Estimates, from a fitted model

# ML-estimated lattice constant c [Angstrom]; ML-estimated energy of formation [eV/atom]; ML-estimated mean atomic volume [Å³]
CeTc2 (P63/mmc) is 7.46, -0.15, 19.02
I2W (P6/mmm) is 7.56, -0.17, 33.2
rhombohedral Ti0.07Fe1.93O3 (No. 167) is 15.45, -1.77, 10.13
rhombohedral P0.9Sb0.1 (No. 166) is 13.83, -0.04, 20.1
hexagonal Li6Na3AlSb4 (No. 194) is 9.72, -0.62, 22.8
tetragonal CeRh8CuGe4 (No. 140) is 6.95, -0.64, 14.98
rhombohedral SiH11C5PO (No. 148) is 11.04, -0.29, 10.81
hexagonal FeNiW3O8 (No. 186) is 10.51, -1.83, 10.91